Neural-network predictions for possibly hypothetical materials (not calculations).

- Li₂MgHfO₄ in P4̄m2: ML-HSE06 estimated band gap 5.43 eV
- Mn₄TiOsO₈ in Cmmm: ML-HSE06 estimated band gap 1.58 eV
- KYMg6S8 in Fm-3m: ML-HSE06 estimated band gap 3.61 eV
- K₂PbSnBr₆ in Fm3̄m: ML-HSE06 estimated band gap 1.73 eV
- CaMg₃₀MnO₃₂ in P4/mmm: ML-HSE06 estimated band gap 4.50 eV
- Ba₂BiCoS₆ in I4/mmm: ML-HSE06 estimated band gap 0.00 eV
- Sr₃La₂Bi₂O₁₂ in Im3̄m: ML-HSE06 estimated band gap 0.00 eV
- ordered CdSe₀.₇₅S₀.₂₅ in Pmm2: ML-HSE06 estimated band gap 1.57 eV